Estimated by a model fitted to DFT

compound  space group  case  theory  remark  result
3C-SiC  -  nearest-neighbor pair of a vacancy on the Si site and Ge on the Si site  ML-estimated HSE06  shallow levels aren't counted  E(0/-1) − E_VBM 1.42 eV
monoclinic Ga2O3  -  one C atom in place of a host O atom and Mo at a site normally held by Ga on neighbouring sites  ML-estimated HSE06  -  charge-conserving binding energy for C_O(+4) + Mo_Ga(+3) → C_O–Mo_Ga(+7) -2.88 eV
silicon  -  Nb in interstitial configuration in charge state +3  ML-predicted r2SCAN  -  migration barrier 1.77 eV
cubic diamond (C)  -  complex of the Cr_i defect and F occupying one C site at nearest-neighbour separation  ML-predicted HSE06  shallow levels aren't counted  ε(-1/-2) referenced to the valence band edge 5.08 eV
diamond-cubic Ge  Fd-3m  Sn in place of one Ge atom beside a Si_Ge substitution  surrogate HSE06  -  binding energy (positive if they attract) (Fermi level at the valence band's top) 0.01 eV
monoclinic ZrO2  -  complex of one Li atom in an interstitial position and W at a site normally held by Zr at nearest-neighbour separation  ML-HSE06  -  equilibrium binding energy at the conduction band's bottom 0.51 eV
GaSb  -  Si_Ga + V_Ga complex in the -1 charge state, zinc-blende  ML-estimated r2SCAN  -  migration barrier 1.72 eV
β-Si3N4  -  Te_N-V_N pair in the 0 charge state  ML-predicted r2SCAN  -  migration barrier 5.23 eV